These calculated values have been blurred a little, so none is exact.

Note on the In0.5Al0.5As/InP(001) heterojunction: band offset VBM(In0.5Al0.5As) − VBM(InP) with approximate r2SCAN is 0.01 eV.
Here the energy to transfer the dopant from the Al0.5Ga0.5As interior to the interface for Ge_Al or Ge_Ga at the Al0.5Ga0.5As/GaAs(001) interface (1.56×10¹⁴ per cm²) is given by approximate HSE06 as about 0.1 eV.
Result for the Sn-doped a-Ti0.50Si0.50/Si contact (sample 19, dopant on Si site 4 in the film, coordination 4 Ti + 2 Si), approximate r2SCAN (VASP, relaxed, spin orbit: False) level, E_seg (bulk → site): 0.3 eV.
The approximate r2SCAN number for the association energy (> 0 is attractive) for (N_O–V_La)• formed from N_O••• + V_La′′ of a pair made of a N substitutional on O and the La vacancy in rhombohedral perovskite LAO is 3.38 eV.
Here the barrier height Φ_Bn for a W5Si3(110) [I4/mcm] contact on Si(111) [Fd-3m] (remark: this method failed a lab check: a barrier's change between two metals on one substrate) is given by approximate r2SCAN+rVV10 with HSE06 band edges as about -0.14 eV.
Approximate HSE06 | a pair made of a Hf substitutional on Al and a Li substitutional on Al in wurtzite aluminum nitride (P63mc, no. 186) | (1+/0) charge transition level above the VBM | 0.64 eV
Result for a pair made of a Mn substitutional on Ga and a Li interstitial in wurtzite gallium nitride, approximate HSE06 level, association energy (> 0 is attractive) for E_F at midgap: about 0.57 eV.
With approximate HSE06, the association energy (> 0 is attractive) for neutral pair from neutral constituents for Sn on Si's site next to interstitial F in diamond cubic Si (Fd-3m) is -0.12 eV.
Approximate HSE06 (2+/0) charge transition level above the VBM for a pair made of the O vacancy and the Sr vacancy in tetragonal STO (remark: sensitive to the host's soft mode; the perfect host can distort, which the reference lacks; the host may rearrange around v_O–v_Sr(+2)): 0.63 eV.
The short answer is that the approximate r2SCAN solute-vacancy binding energy (positive = attractive) for the Ga–vacancy pair moving on the Mo sublattice in bcc molybdenum is 0.29 eV.
This section concerns P substituting for Ge in plane 3 of the Si0.5Ge0.5/amorphous Ti0.50(Si,Ge)0.50 interface (site 4, coordinated by 4 Si, sample 2), whose ΔSBH for electrons in approximate HSE06 with spin–orbit coupling is -0.10 eV.
If you need the lowest energy found relative to the nearest-neighbour configuration for defects 4.57 Å apart in charge state +1 for a pair made of an Ag substitutional on Zn and the O vacancy in wurtzite zinc oxide, approximate r2SCAN gives 1.0 eV.
Question: For C on N's site next to Ti on Al's site in wurtzite AlN (P63mc), what is the lowest energy found relative to the nearest-neighbour configuration for defects 4.37 Å apart in charge state 0 in approximate r2SCAN? Answer: 0.80 eV.
If you need the band offset CBM(InAs0.6875Sb0.3125) − CBM(Cd0.8125Mg0.1875Se) for the interface of CdMgSe (Cd content 81.25%) with InAsSb (Sb content 31.25%), pseudomorphic on InAs(110) (remark: this method failed a lab check: barrier for electrons), approximate HSE06 with spin–orbit coupling gives -0.5 eV.
Approximate r2SCAN (VASP, relaxed) ΔSBH for electrons for boron replacing silicon at site 3 (surrounded by 3 Co and 2 Si) in atomic plane 1 of sample 4 of an amorphous Co0.50Si0.50 contact on silicon: 0.14 eV.
In the approximate HSE06 description of a pair made of a B substitutional on Si and O on the N site in sinoite (disilicon dinitride oxide) (remark: some electrons of O_N(-3) may be the host's own), the association energy (> 0 is attractive) for E_F at the CBM is about -1.31 eV.
Note that the approximate r2SCAN segregation energy normalised per defect for a Σ27(552) grain boundary in Mo with its roomy atom taken out and S for its tight atom is about -1.6 eV.
